Estimates for ideal, clean interfaces

estimated r2SCAN+rVV10 gives the tetragonal BAsO4 (100)/orthorhombic RuGa2 (010) interface a work of separation of 0.6 J/m².
estimated r2SCAN+rVV10 gives the α-Ti3SiC2 (10-12)/hexagonal TaB2 (10-12) interface a work of separation of 4.3 J/m².
estimated r2SCAN+rVV10 gives the cubic RbF (100)/monoclinic ZrSe3 (001) interface a work of separation of 0.2 J/m².
estimated r2SCAN+rVV10 gives the antiperovskite Ti3InN (100)/orthorhombic PdSe2 (001) interface (remark: this method failed a lab check: work of separation) a work of separation of 2.7 J/m².
estimated r2SCAN+rVV10 gives the monoclinic Pt6Si5 (001)/hexagonal Cd (10-10) interface a work of separation of 2.2 J/m².
estimated r2SCAN+rVV10 predicts that the orthorhombic RuB2 (100)/cubic ZnSe (111)A interface (remark: this method failed a lab check: work of separation) has a work of separation of 1.2 J/m².
estimated r2SCAN+rVV10 predicts that the fcc Cu (111)/rock-salt GdSb (100) interface has a work of separation of 1.9 J/m².
estimated r2SCAN+rVV10 predicts that the CrB-type TaB (111)/cubic CdTe (111)B interface (remark: this method failed a lab check: work of separation) has a work of separation of 1.5 J/m².